Machine-learning estimates (not first-principles results)

compound & theory & remark & result \\
\hline
AlSb₀.₃₇₅As₀.₆₂₅/In₀.₁₂₅Ga₀.₈₇₅As₀.₂₅Sb₀.₇₅ interface on In₀.₁₂₅Al₀.₈₇₅Sb(001) & ML-HSE06 + spin-orbit coupling & this method failed a lab check & CBM of In₀.₁₂₅Ga₀.₈₇₅As₀.₂₅Sb₀.₇₅ relative to AlAs₀.₆₂₅Sb₀.₃₇₅ -0.4 eV \\
In₀.₁₈₇₅Al₀.₁₂₅Ga₀.₆₈₇₅As₀.₈₇₅Sb₀.₁₂₅/AlP₀.₂₅As₀.₇₅ interface on In₀.₀₆₂₅Al₀.₉₃₇₅P(001) & ML-HSE06 + spin-orbit coupling & this method failed a lab check & CBM of AlAs₀.₇₅P₀.₂₅ relative to In₀.₁₈₇₅Al₀.₁₂₅Ga₀.₆₈₇₅As₀.₈₇₅Sb₀.₁₂₅ -0.2 eV \\
Ga₀.₃₁₂₅Al₀.₆₈₇₅Sb/In₀.₅Ga₀.₅P₀.₅Sb₀.₅ interface on AlSb(001) & ML-HSE06 + spin-orbit coupling & this method failed a lab check & CBM of In₀.₅Ga₀.₅P₀.₅Sb₀.₅ relative to Al₀.₆₈₇₅Ga₀.₃₁₂₅Sb -0.8 eV \\
Ga₀.₀₆₂₅In₀.₉₃₇₅P/AlAs interface on GaP₀.₅Sb₀.₅(001) & ML-HSE06 + spin-orbit coupling & this method failed a lab check & CBM of AlAs relative to In₀.₉₃₇₅Ga₀.₀₆₂₅P 0.3 eV \\
Ga₀.₂₅In₀.₇₅As/Mg₀.₆₂₅Zn₀.₃₇₅Se interface on InP(001) & ML-HSE06 + spin-orbit coupling & this method failed a lab check & CBM of Zn₀.₃₇₅Mg₀.₆₂₅Se relative to In₀.₇₅Ga₀.₂₅As 1.0 eV \\
Ga₀.₅₆₂₅In₀.₄₃₇₅As/GaAs interface on InP(001) & ML-HSE06 + spin-orbit coupling & this method failed a lab check & CBM of GaAs relative to In₀.₄₃₇₅Ga₀.₅₆₂₅As 0.2 eV \\
ZnSe₀.₁₂₅S₀.₈₇₅/Al₀.₇₅In₀.₂₅P interface on GaAs(001) & ML-HSE06 + spin-orbit coupling & this method failed a lab check & CBM of In₀.₂₅Al₀.₇₅P relative to ZnS₀.₈₇₅Se₀.₁₂₅ -0.1 eV \\
Ge₀.₃₁₂₅Si₀.₆₈₇₅/Sn₀.₀₉₃₇₅Si₀.₉₀₆₂₅ interface on Si₀.₂₅Ge₀.₇₅(110) & ML-HSE06 + spin-orbit coupling & this method failed a lab check & CBM of Si₀.₉₀₆₂₅Sn₀.₀₉₃₇₅ relative to Si₀.₆₈₇₅Ge₀.₃₁₂₅ -0.1 eV \\
In₀.₀₆₂₅Al₀.₇₅Ga₀.₁₈₇₅As₀.₇₅P₀.₂₅/Ga₀.₇₅Al₀.₂₅As interface on GaAs(110) & ML-HSE06 + spin-orbit coupling & this method failed a lab check & CBM of Al₀.₂₅Ga₀.₇₅As relative to In₀.₀₆₂₅Al₀.₇₅Ga₀.₁₈₇₅As₀.₇₅P₀.₂₅ 0.0 eV \\
Si0.46875Ge0.53125/Si0.84375Ge0.15625 on Si0.4375Ge0.5625(001) & ML-HSE06 + spin-orbit coupling & this method failed a lab check & CBM of Si₀.₈₄₃₇₅Ge₀.₁₅₆₂₅ relative to Si₀.₄₆₈₇₅Ge₀.₅₃₁₂₅ -0.4 eV \\
Ge₀.₉₃₇₅Si₀.₀₆₂₅/Sn₀.₀₆₂₅Si₀.₉₃₇₅ interface on Si₀.₄₀₆₂₅Ge₀.₅₉₃₇₅(001) & ML-HSE06 + spin-orbit coupling & this method failed a lab check & CBM of Si₀.₉₃₇₅Sn₀.₀₆₂₅ relative to Si₀.₀₆₂₅Ge₀.₉₃₇₅ -0.6 eV \\
In0.0625Ga0.9375As0.8125Sb0.1875/In0.125Al0.875As0.4375P0.5625 on In0.3125Ga0.6875As(110) & ML-HSE06 + spin-orbit coupling & this method failed a lab check & CBM of In₀.₁₂₅Al₀.₈₇₅As₀.₄₃₇₅P₀.₅₆₂₅ relative to In₀.₀₆₂₅Ga₀.₉₃₇₅As₀.₈₁₂₅Sb₀.₁₈₇₅ 0.3 eV \\
In₀.₇₅Al₀.₀₆₂₅Ga₀.₁₈₇₅P/GaSb₀.₅₆₂₅As₀.₄₃₇₅ interface on In₀.₂₅Ga₀.₇₅As(001) & ML-HSE06 + spin-orbit coupling & this method failed a lab check & CBM of GaAs₀.₄₃₇₅Sb₀.₅₆₂₅ relative to In₀.₇₅Al₀.₀₆₂₅Ga₀.₁₈₇₅P 0.1 eV \\
In0.25Ga0.75As0.25Sb0.75/Zn0.6875Mg0.3125Se on GaAs(110) & ML-HSE06 + spin-orbit coupling & this method failed a lab check & CBM of Zn₀.₆₈₇₅Mg₀.₃₁₂₅Se relative to In₀.₂₅Ga₀.₇₅As₀.₂₅Sb₀.₇₅ 0.4 eV \\
GaAs0.3125Sb0.6875/Zn0.875Mg0.125S0.6875Te0.3125 on In0.232Ga0.768As(001) & ML-HSE06 + spin-orbit coupling & this method failed a lab check & CBM of Zn₀.₈₇₅Mg₀.₁₂₅S₀.₆₈₇₅Te₀.₃₁₂₅ relative to GaAs₀.₃₁₂₅Sb₀.₆₈₇₅ 0.0 eV \\
Zn0.375Cd0.625Se/Cd0.5625Mg0.4375S on GaP(001) & ML-HSE06 + spin-orbit coupling & this method failed a lab check & CBM of Cd₀.₅₆₂₅Mg₀.₄₃₇₅S relative to Zn₀.₃₇₅Cd₀.₆₂₅Se 0.3 eV \\
ZnO/In0.1875Ga0.8125N on Al0.1875Ga0.8125N(0001) & ML-HSE06 + spin-orbit coupling & this method failed a lab check & CBM of In₀.₁₈₇₅Ga₀.₈₁₂₅N relative to ZnO -0.2 eV \\
In0.6875Ga0.3125As/InAs0.6875P0.3125 on GaAs0.375Sb0.625(001) & ML-HSE06 + spin-orbit coupling & this method failed a lab check & CBM of InAs₀.₆₈₇₅P₀.₃₁₂₅ relative to In₀.₆₈₇₅Ga₀.₃₁₂₅As 0.1 eV \\
Si/GaAs interface on GaAs(001) & ML-HSE06 + spin-orbit coupling & this method failed a lab check & CBM of GaAs relative to Si 0.6 eV \\
In₀.₆₂₅Al₀.₀₆₂₅Ga₀.₃₁₂₅P/InP interface on GaAs(001) & ML-HSE06 + spin-orbit coupling & this method failed a lab check & CBM of InP relative to In₀.₆₂₅Al₀.₀₆₂₅Ga₀.₃₁₂₅P -0.2 eV \\
AlP₀.₃₇₅As₀.₆₂₅/Al₀.₇₅In₀.₂₅As interface on InP(001) & ML-HSE06 + spin-orbit coupling & this method failed a lab check & CBM of In₀.₂₅Al₀.₇₅As relative to AlAs₀.₆₂₅P₀.₃₇₅ 0.4 eV \\
InSb₀.₃₇₅P₀.₆₂₅/InP interface on InSb(001) & ML-HSE06 + spin-orbit coupling & this method failed a lab check & CBM of InP relative to InP₀.₆₂₅Sb₀.₃₇₅ 0.0 eV \\
Sn/Ge0.9375Sn0.0625 on Ge(001) & ML-HSE06 + spin-orbit coupling & this method failed a lab check & CBM of Ge₀.₉₃₇₅Sn₀.₀₆₂₅ relative to Sn -0.1 eV \\
In₀.₃₇₅Al₀.₅Ga₀.₁₂₅Sb/GaSb₀.₈₇₅As₀.₁₂₅ interface on GaSb(001) & ML-HSE06 + spin-orbit coupling & this method failed a lab check & CBM of GaAs₀.₁₂₅Sb₀.₈₇₅ relative to In₀.₃₇₅Al₀.₅Ga₀.₁₂₅Sb -0.5 eV \\
LaAs/AlAs interface on Ge(110) & ML-HSE06 + spin-orbit coupling & this method failed a lab check & CBM of AlAs relative to LaAs 0.6 eV \\
Zn₀.₇₅Cd₀.₂₅S₀.₈₁₂₅Se₀.₁₈₇₅/ZnSe₀.₅₆₂₅S₀.₄₃₇₅ interface on In₀.₁₈₇₅Al₀.₈₁₂₅As(001) & ML-HSE06 + spin-orbit coupling & this method failed a lab check & CBM of ZnS₀.₄₃₇₅Se₀.₅₆₂₅ relative to Zn₀.₇₅Cd₀.₂₅S₀.₈₁₂₅Se₀.₁₈₇₅ 0.2 eV \\
Mg₀.₆₈₇₅Cd₀.₃₁₂₅Se/Zn₀.₈₁₂₅Cd₀.₁₈₇₅S₀.₁₈₇₅Se₀.₈₁₂₅ interface on InP(001) & ML-HSE06 + spin-orbit coupling & this method failed a lab check & CBM of Zn₀.₈₁₂₅Cd₀.₁₈₇₅S₀.₁₈₇₅Se₀.₈₁₂₅ relative to Cd₀.₃₁₂₅Mg₀.₆₈₇₅Se -0.2 eV \\
AlSb₀.₅₆₂₅As₀.₄₃₇₅/In₀.₄₃₇₅Al₀.₄₃₇₅Ga₀.₁₂₅As interface on GaSb(001) & ML-HSE06 + spin-orbit coupling & this method failed a lab check & CBM of In₀.₄₃₇₅Al₀.₄₃₇₅Ga₀.₁₂₅As relative to AlAs₀.₄₃₇₅Sb₀.₅₆₂₅ -0.6 eV \\
Ga₀.₆₈₇₅Al₀.₃₁₂₅P/ZnSe₀.₈₇₅S₀.₁₂₅ interface on GaP(110) & ML-HSE06 + spin-orbit coupling & this method failed a lab check & CBM of ZnS₀.₁₂₅Se₀.₈₇₅ relative to Al₀.₃₁₂₅Ga₀.₆₈₇₅P 0.0 eV \\
Hg₀.₁₈₇₅Zn₀.₇₅Cd₀.₀₆₂₅Te/In₀.₅₆₂₅Al₀.₄₃₇₅As₀.₆₈₇₅P₀.₃₁₂₅ interface on In₀.₂₅Al₀.₇₅As(001) & ML-HSE06 + spin-orbit coupling & this method failed a lab check & CBM of In₀.₅₆₂₅Al₀.₄₃₇₅As₀.₆₈₇₅P₀.₃₁₂₅ relative to Hg₀.₁₈₇₅Zn₀.₇₅Cd₀.₀₆₂₅Te -0.4 eV \\
Al₀.₆₈₇₅In₀.₃₁₂₅N/Ga₀.₁₈₇₅Al₀.₈₁₂₅N interface on InP(0001) & ML-HSE06 + spin-orbit coupling & this method failed a lab check & CBM of Al₀.₈₁₂₅Ga₀.₁₈₇₅N relative to In₀.₃₁₂₅Al₀.₆₈₇₅N 0.8 eV \\
GaP/Ga₀.₅₆₂₅Al₀.₄₃₇₅As interface on InP(001) & ML-HSE06 + spin-orbit coupling & this method failed a lab check & CBM of Al₀.₄₃₇₅Ga₀.₅₆₂₅As relative to GaP 0.3 eV \\